The numbers that follow are not calculations or measurements: all are machine-learned estimates of what the specified method would give. Some random noise has been added.

Note on an interface holding 3.9e14 atoms/cm² of Al between Sr(111) and N-terminated Ta2N(-12-11) (remark: this method has passed no lab check, and failed one on pairs that react): relaxed separation work (lower of the values for leaving the impurity on the film or on the substrate) with estimated r²SCAN+rVV10 is 2.08 J m⁻².
The entry for the Sn(100)/PtSi(111) interface after the addition of N at a coverage of 0.43 ML (remark: this method has passed no lab check, and failed one on pairs that react) records the estimated r²SCAN+rVV10 relaxed work of separation (impurity left on the energetically preferred surface) as 1.9 J m⁻².
Applied to TiN(001) on rutile-type TiO2(100) with C at a coverage of 0.15 ML trapped beneath the film (remark: not checked against measurements), estimated DFT-r2SCAN gives the relaxed film-substrate work of separation as 1.1 J m⁻².
The entry for the Cr(110)/Y2O3(110) stack with 13.9 Al atoms per square nanometre between the layers (remark: not checked against measurements) records the estimated DFT-r2SCAN relaxed interfacial work of separation as about 1.28 J m⁻².
The estimated r²SCAN+rVV10 data give the relaxed separation energy per unit area for the Au(001)/ReB2(10-10) boundary decorated with 0.38 ML of Cl (remark: this method has passed no lab check, and failed one on pairs that react) as 1.3 J m⁻².
Q: What is the estimated r²SCAN+rVV10 relaxed adhesion energy (work per area to split the interface, minimized over which surface keeps the impurity) for Cd(0001) deposited over 8.7e14 H atoms per square centimetre on B-terminated ZrB2(0001) (remark: this method has passed no lab check, and failed one on pairs that react)? A: 1.0 J m⁻².
For Au(111) on BeO(11-20) with 2.0 Cl atoms per square nanometre trapped beneath the film (remark: this method failed a lab check: a work of adhesion's change between two substrates), estimated r²SCAN+rVV10 gives the relaxed film-substrate work of separation as 0.45 J m⁻².
In estimated r²SCAN+rVV10, the relaxed separation work (lower of the values for leaving the impurity on the film or on the substrate) associated with the Sn(100)/NbC(001) stack with 7.3 Al atoms per square nanometre between the layers (remark: this method has passed no lab check, and failed one on pairs that react) is 1.72 J m⁻².
Checked the estimated r²SCAN+rVV10 relaxed work of separation for Li(110) bonded to TaN-terminated Ta2N(-12-11) with 3.9e14 atoms/cm² of F in between (remark: this method has passed no lab check, and failed one on pairs that react) and got 1.9 J m⁻².
Checked the estimated r²SCAN+rVV10 work of separation (relaxed separated slabs minus the joined interface, per unit area, with the impurity on its preferred side) for the Cu(111)/corundum-type Al2O3(0001) junction incorporating 5.1 Zr atoms per square nanometre (remark: this method failed a lab check: a work of adhesion's change between two substrates) and got 2.73 J m⁻².
Density functional theory with estimated r²SCAN+rVV10 puts the relaxed separation work for the Ag(111)/Ca-terminated CaTiO3(010) interface with 1/3 ML of H (remark: this method failed a lab check: a work of adhesion's change between two substrates) at 1.0 J m⁻².
In the estimated DFT-r2SCAN description of a layer of Mo(110) on a substrate of tetragonal zirconia-type HfO2(001) with S at a dose of 1.4e15 cm^-2 sandwiched between them (remark: not checked against measurements), the work of separation after relaxation is about 0.0 J m⁻².
Our estimated DFT-r2SCAN estimate of the relaxed interfacial work of separation for the interface between W(110) and CaZrO3(001) containing 2/3 ML of Cl (remark: not checked against measurements) is about 0.2 J m⁻².
The estimated r²SCAN+rVV10 work of adhesion (energy per area to part the interface into relaxed surfaces, leaving the impurity where the energy is lower) for a layer of Pt(001) on a substrate of baddeleyite-type HfO2(-111) with a sheet density of 5.3e14 N atoms per cm² sandwiched between them (remark: this method failed a lab check: a work of adhesion's change between two substrates) is 1.55 J m⁻².
Density functional theory with estimated r²SCAN+rVV10 puts the relaxed work of separation (cost per unit area of detaching the film, with the impurity on the more favourable face) for the interface between TiN(001) and polar orthorhombic hafnia-type ZrO2(100) containing 1/2 ML of S (remark: this method failed a lab check: a work of adhesion's change between two substrates) at 0.5 J m⁻².
